ML-r2SCAN+rVV10 with HSE06 band edges predicts that an oxygen dopant on an arsenic site in orthorhombic SnMgAsP (I212121) (remark: further charges may be stable) has a (0/−) CTL above the VBM of 0.9 eV. ML-r2SCAN+rVV10 with HSE06 band edges gives a boron dopant on a silicon site in orthorhombic antiperovskite Ca3SiO (Pnma) (remark: further charges may be stable) a (0/−) CTL above the VBM of 0.1 eV. ML-HSE gives a selenium dopant on an arsenic site in tetragonal Co5Ta4As5 (I-4) (remark: further charges may be stable) a (0/−) CTL above the VBM of 2.0 eV. ML-r2SCAN with HSE06 band edges gives a copper dopant on a zinc site in cubic Zn8TeSe7 (F-43m) (remark: further charges may be stable) a (0/−) CTL above the VBM of 0.9 eV. ML-HSE predicts that N on Se's site in BaSe2 (C2/c) (remark: further charges may be stable) has a (0/−) CTL above the VBM of 1.2 eV. ML-r2SCAN with HSE06 band edges predicts that N on O's site in TiSnO4 (I41md) (remark: further charges may be stable) has a (0/−) CTL above the VBM of 1.6 eV. ML-DD-RSH-CAM gives Hf on Sr's site in SrCa2O3 (P-3m1) (remark: further charges may be stable) a (0/−) CTL above the VBM of 6.4 eV. ML-HSE predicts that a lithium dopant on a calcium site in monoclinic Zn3CaO4 (Cm) (remark: further charges may be stable) has a (0/−) CTL above the VBM of 1.0 eV.